Values estimated by a neural network for real and hypothetical materials:

According to ML-r²SCAN, quasi-harmonic to first order, cubic La6RhN4 (P-43m, No. 215) has an average linear CTE at 300 K (r2SCAN) of 8.3 ppm/K.
According to ML-r²SCAN, quasi-harmonic to first order, orthorhombic ordered LuI0.5Br2.5 (F222, No. 22) has an average linear CTE at 300 K (r2SCAN) of 21.0 ppm/K.
At the ML-r²SCAN, quasi-harmonic to first order level, NbNiPt2 (Pmmn) shows an average linear CTE at 300 K (r2SCAN) of 8.7 ppm/K.
According to ML-r²SCAN, quasi-harmonic to first order, hexagonal Y3PbSi (P6_3/mcm, No. 193) has an average linear CTE at 300 K (r2SCAN) of 10.8 ppm/K.
According to ML-DFT-r2SCAN, tetragonal ordered Mg0.75Zn0.25Te (P4/mmm, No. 123) has an orientation-averaged linear expansion coefficient α(300 K) of 21.5 ppm/K.
At the ML-r²SCAN+rVV10 level, tetragonal CuPSe3 (P4_2/mnm, No. 136) shows an orientation-averaged linear expansion coefficient α(300 K) of 15.5 ppm/K.
At the ML-r²SCAN, quasi-harmonic to first order level, rhombohedral Th3V2Se2 (R-3m, No. 166) shows an average linear CTE at 300 K (r2SCAN) of 9.2 ppm/K.
At the ML-r²SCAN, quasi-harmonic to first order level, tetragonal Sc2MoO6 (P4_2/mnm, No. 136) shows an average linear CTE at 300 K (r2SCAN) of 6.0 ppm/K.
According to ML-r²SCAN, quasi-harmonic to first order, Ta7VMo6C4 (P-6m2) has an average linear CTE at 300 K (r2SCAN) of 5.2 ppm/K.
At the ML-DFT-r2SCAN level, orthorhombic Ag2SiS3 (Cmc2_1, No. 36) shows an orientation-averaged linear expansion coefficient α(300 K) of 8.4 ppm/K.
According to ML-r²SCAN+U, AlInF6 (R-3) has an orientation-averaged linear expansion coefficient α(300 K) of 19.9 ppm/K.
At the ML-DFT-r2SCAN level, Zn2Si3O8 (P4332) shows an orientation-averaged linear expansion coefficient α(300 K) of 4.3 ppm/K.